Machine-learning estimates, not calculations

Fe<sub>3</sub>Al<sub>2</sub>Si<sub>4</sub>(021) [Cmcm] grown on AlP(110) [F-43m]
functional: ML-estimated r²SCAN+rVV10
remark: this method failed a lab check: work of separation
work of separation: 1.71 J m-2

Ca<sub>4</sub>As<sub>2</sub>O(101) [I4/mmm] grown on GeS(100) [Pnma]
functional: ML-estimated r²SCAN+rVV10
work of separation: 0.86 J m-2

BP(110) [F-43m] grown on CoF<sub>2</sub>(100) [P4<sub>2</sub>/mnm]
functional: ML-estimated r²SCAN+rVV10
work of separation: 2.46 J m-2

PaIr<sub>3</sub>(110) [Pm-3m] grown on TaS<sub>2</sub>(0001) [P6<sub>3</sub>/mmc]
functional: ML-estimated r²SCAN+rVV10
work of separation: 2.37 J m-2

Nb<sub>3</sub>Al<sub>2</sub>C(100) [P4<sub>1</sub>32] grown on Nb<sub>3</sub>B<sub>2</sub>(100) [P4/mbm]
functional: ML-estimated r²SCAN+rVV10
work of separation: 4.29 J m-2

Pt<sub>2</sub>Si<sub>3</sub>(0001) [P6<sub>3</sub>/mmc] grown on YB<sub>12</sub>(111) [Fm-3m]
functional: ML-estimated r²SCAN+rVV10
work of separation: 3.12 J m-2

RbHoSe<sub>2</sub>(0001) [R-3m] grown on KI(100) [Fm-3m]
functional: ML-estimated r²SCAN+rVV10
work of separation: 0.21 J m-2

ZrB<sub>2</sub>(10-11) [P6/mmm] grown on AlSb(110) [F-43m]
functional: ML-estimated r²SCAN+rVV10
remark: this method failed a lab check: work of separation
work of separation: 1.75 J m-2

NdHg(111) [Pm-3m] grown on WSi<sub>2</sub>(110) [I4/mmm]
functional: ML-estimated r²SCAN+rVV10
work of separation: 2.61 J m-2

IrGe(011) [Pnma] grown on ScSe(100) [Fm-3m]
functional: ML-estimated r²SCAN+rVV10
work of separation: 1.99 J m-2

Ba<sub>3</sub>SnO(100) [Pm-3m] grown on SiO<sub>2</sub>(001) [P4<sub>1</sub>2<sub>1</sub>2]
functional: ML-estimated r²SCAN+rVV10
remark: this method failed a lab check: work of separation
work of separation: 2.34 J m-2

Al<sub>2</sub>O<sub>3</sub>(0001) [R-3c] grown on SrZn<sub>2</sub>P<sub>2</sub>(0001) [P-3m1]
functional: ML-estimated r²SCAN+rVV10
work of separation: 1.11 J m-2

Rh(100) [Fm-3m] grown on K(110) [Im-3m]
functional: ML-estimated r²SCAN+rVV10
work of separation: 1.34 J m-2

DyH<sub>2</sub>(111) [Fm-3m] grown on AgScO<sub>2</sub>(01-12) [R-3m]
functional: ML-estimated r²SCAN+rVV10
remark: this method failed a lab check: work of separation
work of separation: 1.81 J m-2

Ti<sub>3</sub>O(0001) [P-31c] grown on TiRe(111) [Pm-3m]
functional: ML-estimated r²SCAN+rVV10
work of separation: 5.46 J m-2

CuAl<sub>2</sub>(211) [I4/mcm] grown on TiSi<sub>2</sub>(010) [Cmcm]
functional: ML-estimated r²SCAN+rVV10
work of separation: 2.86 J m-2

Au(100) [Fm-3m] grown on RbNdO<sub>2</sub>(10-14) [R-3m]
functional: ML-estimated r²SCAN+rVV10
remark: this method failed a lab check: work of separation
work of separation: 0.94 J m-2

TaSi<sub>2</sub>(0001) [P6<sub>4</sub>22] grown on AlGaAs<sub>2</sub>(100) [P-4m2] [zincblende (110)]
functional: ML-estimated r²SCAN+rVV10
remark: this method failed a lab check: work of separation
work of separation: 1.7 J m-2

Ta(110) bonded to α-silicon nitride-type Si<sub>3</sub>N<sub>4</sub>(0001)
functional: ML-estimated r²SCAN+rVV10
remark: this method failed its lab check
work of separation: 3.18 J m-2

Ru(10-10) [P6<sub>3</sub>/mmc] grown on Ag<sub>2</sub>ZnSiS<sub>4</sub>(010) [Pc]
functional: ML-estimated r²SCAN+rVV10
remark: this method failed a lab check: work of separation
work of separation: 1.98 J m-2

FeCo(110) [Pm-3m] grown on NbN(10-10) [P-6m2]
functional: ML-estimated r²SCAN+rVV10
work of separation: 3.26 J m-2

Cr(110) [Im-3m] grown on InAs(100) [F-43m]
functional: ML-estimated r²SCAN+rVV10
remark: this method failed a lab check: work of separation
work of separation: 2.27 J m-2

LaPb<sub>3</sub>(110) [Pm-3m] grown on Sr<sub>3</sub>SiO(001) [Pnma]
functional: ML-estimated r²SCAN+rVV10
remark: this method failed a lab check: work of separation
work of separation: 1.35 J m-2

LuIr<sub>2</sub>(111) [Fd-3m] grown on GdAlO<sub>3</sub>(110) [Pnma]
functional: ML-estimated r²SCAN+rVV10
remark: this method failed a lab check: work of separation
work of separation: 2.24 J m-2

P63/mmc SrCuAs(11-20) on F-43m ZnTe(111)A
functional: ML-estimated r²SCAN+rVV10
work of separation: 0.83 J m-2

Pm-3m SrZrO3(100) on I-4 ZnAl2Te4(100)
functional: ML-estimated r²SCAN+rVV10
work of separation: 0.39 J m-2

Gd<sub>2</sub>BiO<sub>2</sub>(001) [I4/mmm] grown on CrB<sub>4</sub>(101) [Pnnm]
functional: ML-estimated r²SCAN+rVV10
work of separation: 2.84 J m-2

Ti<sub>3</sub>AlN(100) [Pm-3m] grown on MgF<sub>2</sub>(100) [P4<sub>2</sub>/mnm]
functional: ML-estimated r²SCAN+rVV10
remark: this method failed a lab check: work of separation
work of separation: 0.5 J m-2

ScAlN<sub>2</sub>(010) [Pmc2<sub>1</sub>] [wurtzite (10-10)] grown on Ca<sub>3</sub>BiN(100) [Pm-3m]
functional: ML-estimated r²SCAN+rVV10
work of separation: 1.85 J m-2

LuRh<sub>2</sub>(110) [Fd-3m] grown on SiO<sub>2</sub>(10-10) [P3<sub>2</sub>21]
functional: ML-estimated r²SCAN+rVV10
remark: this method failed a lab check: work of separation
work of separation: 3.13 J m-2

P4/nmm Ta2Se(001) on P-3m1 CaMg2Bi2(0001)
functional: ML-estimated r²SCAN+rVV10
remark: this method failed a lab check: work of separation
work of separation: 0.47 J m-2

Al(100) [Fm-3m] grown on Os(10-11) [P6<sub>3</sub>/mmc]
functional: ML-estimated r²SCAN+rVV10
work of separation: 5.06 J m-2